Output of a DFT surrogate for real and hypothetical materials (not first-principles results):

We ran ML-r2SCAN on the (20-21) surface of iron rhodium germanide Fe3Rh2Ge [P6/mmm] and found that its WF is 4.49 eV.
When the (111) surface of Pt2Al3Sn [Pn-3m] is calculated with ML-r2SCAN, the WF is 4.36 eV.
We ran ML-r2SCAN on the (113) surface of Sc-Cu-Au compound Sc3CuAu4 [P4/mmm] and found that its WF is 3.74 eV.
When the Pt8ON3 (101) surface [P2/m] is calculated with ML-r2SCAN, the WF is 5.70 eV.